Source of all values: a machine-learned model estimating the named method's output, not calculations or measurements. Some random noise has been added.

With the ML-estimated HSE06 functional, the binding energy (drop in energy from two distant neutral defects to one neutral pair) for Nb at an interstitial site in the first coordination shell of Na at a site normally held by Si in SiC (P63mc) works out to about 6.49 eV.
If ML-estimated HSE06 is used for the Zn_i defect and one Cl atom in an interstitial position side by side in bixbyite Sc2O3, the resulting binding energy (neutral pair relative to its separate neutral parts, positive if bound) is 4.87 eV.
The pair stabilization energy (energy saved by combining two neutral defects into a neutral complex) for a complex of substitutional As on the Mo site and the Bi_S substitutional defect at nearest-neighbour separation in bulk 2H-MoS2, according to ML-estimated HSE06, is about 0.7 eV.
ML-estimated HSE06 puts the complex binding energy (sum of the two neutral formation energies minus that of the neutral pair) for the F_O substitutional defect as a nearest neighbour of the P-on-Al substitution in θ-Al2O3 at 0.2 eV.
ML-estimated HSE06 puts the pairing energy (isolated neutral defects minus neutral pair, positive if bound) for a pair of adjacent defects in GeO2 (P42/mnm) comprising a single O interstitial and H on the O sublattice at 5.0 eV.
The table lists the ML-estimated HSE06 pair binding energy (energy of the isolated neutral defects minus that of the neutral pair) for the nearest-neighbour pair of a single H interstitial and As occupying one N site in wurtzite GaN as 0.7 eV.
For the neutral-pair binding energy (positive when the pair is more stable than its separate neutral parts) of a defect pair in monolayer WS2 with an extra Mo atom on the monolayer next to H on the S sublattice, ML-estimated HSE06 yields 2.2 eV.
Note that the ML-estimated HSE06 neutral-state binding energy for the nearest-neighbour pair of substitutional Na on the Si site and the V_Si defect in 3C-SiC is 3.0 eV.
Turning to the 1NN complex of the Te-on-S substitution with one Y atom in place of a host Zn atom in zinc-blende ZnS, the ML-estimated HSE06 neutral-pair binding energy amounts to 0.10 eV.
Q: What is the ML-estimated HSE06 defect binding energy (pair and separate parts all uncharged, positive means bound) for the Cr-on-W substitution and the H interstitial side by side in WSe2 (P63/mmc)? A: about 1.26 eV.
The ML-estimated HSE06 prediction for the pair dissociation energy (energy needed to split the neutral pair into isolated neutral defects) of B at an interstitial site and a single Bi atom replacing As side by side in AlAs (F-43m) is 0.4 eV.
Modelling a single Fe atom replacing La directly beside the Ta interstitial in LaAlO3 with ML-estimated HSE06, one finds that the binding energy (separated minus paired, all defects neutral) is about 7.9 eV.
